Task: estimate the ML-r²SCAN result for BaAl3Ga2P5 [Pnma, orthorhombic].
Answer: compression modulus 71 GPa

Q: What does ML-r2SCAN+rVV10 give for amorphous Si67Ta28B5 oxide (remark: a learned potential made the glass)?
A: The energy of formation from the elements is -2.95 eV per atom.

Task: estimate the ML-r2SCAN+rVV10 with HSE06 band edges result for P6/mmm LaCu2(0001) on I-42d AgAlTe2(101) (remark: this method failed a lab check).
Answer: n-type Schottky barrier height 0.81 eV

Q: What does ML-r2SCAN+rVV10 on a learned potential's paths give for vacancy-mediated indium self-diffusion in Na3ScIn6Ge3Se18 [C2221, orthorhombic] (ion charge: 1, path: the easiest)?
A: The migration energy is 0.94 eV.

Task: estimate the ML-r2SCAN+rVV10 with HSE06 band edges result for YNiBi(100) [F-43m] deposited on GaN(110) [F-43m].
Answer: VBM of YNiBi relative to GaN 2.32 eV

Task: estimate the ML-r2SCAN+rVV10 result for Li2Ag2Cl5 [P21/m, monoclinic].
Answer: estimated band gap Eg 0.00 eV

Task: estimate the ML-r2SCAN+rVV10 result for a stack of two MnCoS4 monolayers (remark: this method failed a lab check).
Answer: work of separation 0.461 J/m²

Task: estimate the ML-HSE06 result for K2CdThS4 [P2/m, monoclinic].
Answer: high-frequency relative permittivity 4.64

Q: What does ML-r2SCAN+rVV10 give for the Ni2Si(210) (Co2Si structure)–W(110) interface (remark: this method failed a lab check)?
A: The work of separation is 4.84 J/m².

Q: What does ML-HSE06 give for PdSi3P4 [I-42m, tetragonal]?
A: The high-frequency relative permittivity is 14.7.

Task: estimate the ML-r2SCAN with HSE06's shift result for amorphous Si0.6B0.28Zn0.12Ox (remark: a learned potential made the glass; this method failed a lab check).
Answer: estimated optical gap E_opt from Tauc extrapolation 6.05 eV

Task: estimate the ML-r2SCAN+rVV10 with HSE06 band edges result for the Sc2O3(110) (bixbyite structure)–Au(111) interface.
Answer: n-type Schottky barrier height 3.21 eV

Task: estimate the ML-r2SCAN+rVV10 result for MgO(100) [Fm-3m]/Cr3C(001) [Pnma] (remark: this method failed a lab check).
Answer: work of separation 1.88 J/m²

Task: estimate the ML-r2SCAN+rVV10 result for amorphous W92Ba8 oxynitride with 25% N (remark: a learned potential made the glass).
Answer: energy of formation from the elements -1.97 eV per atom

Task: estimate the ML-r²SCAN result for half-Heusler ZrIrSb (temperature: 300).
Answer: isotope-pure κph at T = 300 K, averaged over directions (BTE, r2SCAN) 20.2 W/m·K

Task: estimate the ML-HSE06 result for fluorine at the oxygen position (FO) in BaSr2MgSi2O8 [P-3m1, trigonal] (remark: further charges may be stable).
Answer: (1+/0) CTL above the VBM 5.56 eV